Machine-learned estimates follow: all values approximate what the named method would give, and none is a calculation or measurement. Some random noise has been added.

For the pairing energy for neutral defects (positive = bound) for a W self-interstitial paired with Br at the S position in 2H-S2W, the estimated HSE06 value is -0.2 eV.
For interstitial Hf next to interstitial Mn in wurtzite GaN (P63mc), estimated HSE06 gives the binding energy of the complex (neutral pair from neutral constituents, energy released on pairing) as 1.6 eV.
Property: association energy for neutral defects (energy released on pairing); system: Zr on Zn's site next to interstitial Nb in zinc-blende ZnSe (F-43m); estimated HSE06 value: 1.5 eV.
The entry for an interstitial vanadium atom paired with palladium at the tungsten position in 2H-WSe2 records the estimated HSE06 binding energy E_b for neutral pair from neutral constituents (energy released on pairing) as 3.7 eV.
For Pd on Al's site next to interstitial Ru in zinc-blende AlAs (F-43m), the Eb (neutral pair from neutral constituents, energy released on pairing) at the estimated HSE06 level of theory is 0.94 eV.
The E_b (neutral defects, energy released on pairing) for interstitial Mn next to interstitial Sc in rutile GeO2 (P42/mnm), according to estimated HSE06, is 0.28 eV.
The estimated HSE06 data give the E_b for neutral defects (energy released on pairing) for substitutional Ag on the Y site next to a Ti interstitial defect in cubic Y2O3 as 7.6 eV.
We report the estimated HSE06 binding energy (positive if they attract) (between neutral defects) for a substitutional Se impurity at the Te site neighboring a Mn interstitial in cubic zinc telluride as 0.6 eV.
For a system consisting of vanadium at the Be position next to Se at the O position in bromellite (BeO), the estimated HSE06 binding energy (positive if they attract) (between neutral defects) is 0.7 eV.
[estimated HSE06] The binding energy (positive if they attract) (between neutral defects) for the complex formed by an In vacancy and Ta on the Ga site (VIn–TaGa) in ZnGaInO4 (P2/m, No. 10, compositionally ordered alloy) is about 3.55 eV.
Next is an interstitial carbon atom complexed with a sulfur-on-arsenic substitution in AlAs, where estimated HSE06 puts the pair binding energy (isolated defects minus complex) for neutral defects at about 1.9 eV.
For the complex formed by substitutional Ti on the In site and substitutional Sc on the In site (TiIn–ScIn) in cubic diindium trioxide, the estimated HSE06 binding energy (positive if they attract) (between neutral defects) is about 0.3 eV.
The estimated HSE06 prediction for the pair binding energy for neutral defects (energy cost of separating the pair) of the chromium-bromine pair (Cr$_{i}$–Br$_{O}$) in tetragonal ZrSiO$_4$ (#141) is -1.04 eV.
Checked the estimated HSE06 binding energy (positive if they attract) (between neutral defects) for the Ca_{Zn}–Se_{S} pair in zinc-blende ZnS and got 0.1 eV.
The E<sub>b</sub> for neutral defects (isolated defects minus complex) that estimated HSE06 assigns to a chromium interstitial neighboring a substitutional silver impurity at the boron site in zinc-blende BAs is 2.4 eV.
Evaluating the binding energy (positive if they attract) (between neutral defects) for interstitial sodium paired with a missing gallium atom (Na_i–V_Ga) in zinc-blende GaP (F-43m, cubic) with estimated HSE06 gives 3.6 eV.
For the Sb_{Se}–Co_{W} center in 2H-tungsten(IV) selenide (P6_3/mmc, No. 194), estimated HSE06 gives the binding energy (positive if they attract) (between neutral defects) as about 0.98 eV.
